Predictions of a model fitted to DFT (not calculations):

We ran ML-r2SCAN+rVV10 with HSE06 band edges on monolayer GeS supported on Pd(100) (remark: this method failed a lab check) and found that its n-type Schottky barrier is 0.99 eV.
We ran ML-r2SCAN on hexagonal AlSrGe (#187) and found that its resistivity ρ at 300 K is 65 micro-ohm cm.
We ran ML-r2SCAN on amorphous SiO2/HfO2 with an oxide layer of 75% U and 25% La (remark: a learned potential made the glass; this method failed a lab check; the HfO2 is largely crystalline) and found that its threshold voltage shift is -0.266 V.
When amorphous HfO2-Lu2O3-La2O3 (molar ratio 81.7:13:5.3) is calculated with ML-r2SCAN+rVV10 (remark: a learned potential made the glass), the Young modulus is 133 GPa.
When GaAl on amorphous Al2O3 is calculated with ML-r2SCAN (remark: a learned potential made the glass; this method failed a lab check), the effective metal work function is 3.80 eV.
When hexagonal Re2Zr(11-21) (#194) is calculated with ML-r2SCAN, the surface formation energy is 3.05 J/m².
When AgClF (C2/c) is calculated with ML-r2SCAN, the electron effective mass is 1.02 m_e.
We ran ML-r2SCAN+rVV10 on tetragonal Ba11Sb10 (#139) and found that its Drude plasma frequency is 0.83 eV.